# Machine-learning estimates

crystal	space group	theory	remark	estimated direct band gap deformation potential ∂E_g,dir/∂ln V [eV]
Mg₂NiIrO₆	P2₁/c	ML-r2SCAN+U	-	1.28
RbCr5Se8	C2/m	ML-DFT-r2SCAN	-	1.03
ordered Sr₀.₂₅Ca₀.₇₅Se	R-3m	ML-r2SCAN+rVV10	-	1.76
ZnTiV4O12	C2221	ML-r2SCAN+U	-	0.98
Mg₃Ga₂P₄	C2	ML-DFT-r2SCAN	-	0.32
Te₃HO₆Sn	Pnma	ML-r2SCAN+rVV10	-	1.76
K₃SrF₅	I4/mcm	ML-DFT-r2SCAN	-	-4.45
As₃HO₆Tb	Pnma	ML-r2SCAN+rVV10	4f levels left out	1.50
Fe₃Al₇O₁₃Cl	R3c	ML-r2SCAN+U	-	0.91
Zn₂Si₅N₈	Cc	ML-DFT-r2SCAN	-	-6.62
C₁₀H₁₂O₁₄Y₂	P-1	ML-r2SCAN+rVV10	-	0.91
MnWP₂O₇	C2	ML-r2SCAN+U	-	-1.27
Mo₂P₂O₁₁	Cm	ML-r2SCAN+U	-	-0.58
BaNd₆In₂Mo₁₂O₄₉	Ama2	ML-DFT-r2SCAN	4f levels left out	0.24
Be(IO₃)₂	P2₁	ML-r2SCAN+rVV10	-	1.84
Mn₄CoSi₂MoO₁₅	P-4	ML-r2SCAN+U	-	0.51
GaCr₃SiSe₈	R3m	ML-DFT-r2SCAN	-	-0.23
CsAg₂VSeS₃	Ama2	ML-r2SCAN+rVV10	-	0.11
PbS2	Pnnm	ML-r2SCAN+rVV10	-	3.65
pekovite (SrSi₂B₂O₈)	-	ML-DFT-r2SCAN	-	-5.79
PbGe₅O₁₂	P2	ML-DFT-r2SCAN	-	-10.20
francium hydride (FrH)	Fm-3m	ML-r2SCAN+rVV10	-	1.57
Pr₆GeMoO₁₃	P1	ML-r2SCAN+rVV10	4f levels left out	0.78
CsLuMg7Hg3Te12	P213	ML-r2SCAN+rVV10	-	-1.73